All results below come from a machine-learned surrogate that estimates what the named method would give; none is a calculation or measurement. Some random noise has been added.

Estimated HSE06 puts the pair stabilization energy (energy saved by combining two neutral defects into a neutral complex) for a single P atom replacing S adjacent to an empty W lattice site in monolayer WS2 at about 0.8 eV.
Estimated HSE06 | one N atom in an interstitial position trapped at the V_B defect in BN (F-43m) | complex binding energy (sum of the two neutral formation energies minus that of the neutral pair) | about 6.9 eV
Entry for interstitial Ni in the first coordination shell of a single Na interstitial in GeO2 (P42/mnm): estimated HSE06 neutral-state binding energy = about 0.9 eV.
At the estimated HSE06 level, the defect-pair binding energy for a defect pair in bulk 2H-MoS2 with interstitial S next to the Ti-on-Mo substitution (remark: all defects neutral) is 0.80 eV.
For a single Nb interstitial and an interstitial Mo atom on neighbouring sites in bulk hexagonal BN (remark: all defects neutral), the defect-defect binding energy at the estimated HSE06 level of theory is about 1.9 eV.
Method: estimated HSE06; property: neutral binding energy (referenced to the two isolated neutral defects, positive if pairing is favoured); structure: the first-neighbour pair formed by interstitial H and the B interstitial in LaAlO3 (R-3c); value: 2.6 eV.
The table lists the estimated HSE06 binding energy (neutral pair relative to its separate neutral parts, positive if bound) for zinc-blende ZnTe with a single Cl atom replacing Te sitting right next to the Cr interstitial as 0.2 eV.
For reference, the estimated HSE06 binding energy (neutral pair relative to its separate neutral parts, positive if bound) for a defect pair in ZnO with Hf occupying one Zn site next to one Ti atom in an interstitial position is -0.48 eV.
For reference, the estimated HSE06 defect-defect binding energy for S at an interstitial site immediately neighbouring Ni substituting for Ga in zinc-blende GaP (remark: all defects neutral) is 1.1 eV.
Method: estimated HSE06; property: pairwise binding energy; structure: the 1NN complex of Cl on the C sublattice with Re at a site normally held by Si in 3C-SiC (remark: all defects neutral); value: about 2.5 eV.
Based on estimated HSE06, the defect-pair binding energy for the 1NN complex of interstitial O with Br at a site normally held by O in polar orthorhombic HfO2 (remark: all defects neutral) is estimated at 2.5 eV.
Going by estimated HSE06, the pair binding strength (energy by which the neutral pair lies below its separate neutral constituents) for the O_S substitutional defect in the first coordination shell of a single W atom replacing Mo in bulk 2H-MoS2 should be 0.4 eV.
As for rutile GeO2 with the Y-on-Ge substitution sitting right next to one Pd atom in place of a host Ge atom, the binding energy (separated minus paired, all defects neutral) with estimated HSE06 comes out at about 0.2 eV.
